Values estimated by a neural network for possibly hypothetical materials:

Calculations on a TiSi2(001) [Fddd] contact to LaCuOS(102) with ML-r²SCAN+rVV10 with HSE06 band edges (remark: this method failed a lab check) yield an electron barrier of 1.40 eV.

With ML-r²SCAN+rVV10 with HSE06 band edges, we obtain for Pm-3m CoGa(110) on P63mc TiC(10-10) (remark: this method failed a lab check) an electron barrier of 1.04 eV.

Calculations on a PtCoO2(0001) contact to TaON(111) with ML-r²SCAN+rVV10 with HSE06 band edges (remark: this method failed a lab check) yield an electron barrier of 1.00 eV.

With ML-r²SCAN+rVV10 with HSE06 band edges, we obtain for a Mo2N(101) contact to Ta2O5(100) (remark: this method failed a lab check) an electron barrier of 0.70 eV.

Calculations on a Rh(100) contact to Ta3N5(001) with ML-r²SCAN+rVV10 with HSE06 band edges (remark: this method failed a lab check) yield an electron barrier of 0.52 eV.

With ML-r²SCAN+rVV10 with HSE06 band edges, we obtain for a fcc Co(100) contact to SrTiO3(100) (remark: this method failed a lab check) an electron barrier of 0.40 eV.

Calculations on a bcc W(110) contact to CaMg2N2(0001) with ML-r²SCAN+rVV10 with HSE06 band edges (remark: this method failed a lab check) yield an electron barrier of 2.24 eV.

With ML-r²SCAN+rVV10 with HSE06 band edges, we obtain for Fm-3m Au(111) on I-42d CuAlTe2(110) (remark: this method failed a lab check) an electron barrier of 1.43 eV.

Calculations on a CoGa(110) contact to BAs(111)A, lattice match 3 with ML-r²SCAN+rVV10 with HSE06 band edges (remark: this method failed a lab check) yield an electron barrier of 1.23 eV.

With ML-r²SCAN+rVV10 with HSE06 band edges, we obtain for an YH2(111) contact to HgCdTe2(001) [zincblende (100)] (remark: this method failed a lab check) an electron barrier of -0.41 eV.

Calculations on a TmTl(110) contact to ZnPdF6(01-12) with ML-r²SCAN+rVV10 with HSE06 band edges (remark: this method failed a lab check; 4f levels left out) yield an electron barrier of 0.72 eV.

With ML-r²SCAN+rVV10 with HSE06 band edges, we obtain for a PaAs(100) contact to Cu2HgSiS4(010) (remark: this method failed a lab check) an electron barrier of 0.44 eV.

With ML-r²SCAN+rVV10 with HSE06 band edges, we obtain for a Sn(110) contact to Ge2Sb2Te5(0001) (remark: this method failed a lab check) an electron barrier of 0.10 eV.

With ML-r²SCAN+rVV10 with HSE06 band edges, we obtain for a Mo(111) contact to ScN(100) (remark: this method failed a lab check) an electron barrier of -0.03 eV.

Calculations on a Nb5Ge3(110) contact to cubic ZnS(100) with ML-r²SCAN+rVV10 with HSE06 band edges (remark: this method failed a lab check) yield an electron barrier of 1.54 eV.

Calculations on a TiAl(001) contact to InN(11-20) with ML-r²SCAN+rVV10 with HSE06 band edges (remark: this method failed a lab check) yield an electron barrier of -0.88 eV.